Formula  Space group  System  Method  Result
CdSnAs2  I-42d  -  ML-r2SCAN  isotope-pure κ_ph at T = 300 K, averaged over directions (BTE, r2SCAN) 8.2 W/mK
AgAl5S8  P4/mnc  at 300 K  ML-r2SCAN  isotope-pure lattice thermal conductivity (LTC) 2.96 W/mK
CuTiON  R3m  at 300 K  ML-r2SCAN  isotope-pure lattice thermal conductivity (LTC) 9.3 W/mK
Cs2MnSnSe4  Fddd  at 300 K  ML-r2SCAN+rVV10  isotope-pure lattice thermal conductivity (LTC) 0.51 W/mK
ordered Ge0.125Si0.875S2  Cmmm  temperature: 300  ML-r2SCAN  isotope-pure κ_ph at T = 300 K, averaged over directions (BTE, r2SCAN) 7.0 W/mK
GaCuZn2Ge2S6  I-42m  temperature: 300  ML-r2SCAN  isotope-pure κ_ph at T = 300 K, averaged over directions (BTE, r2SCAN) 8.0 W/mK
Na6Zn3CdHg3Te10  P1  at a temperature of 300 K  ML-r2SCAN+rVV10  isotope-pure lattice thermal conductivity (LTC) 0.37 W/mK
YSiS3  R-3  at a temperature of 300 K  ML-r2SCAN  isotope-pure lattice thermal conductivity (LTC) 5.9 W/mK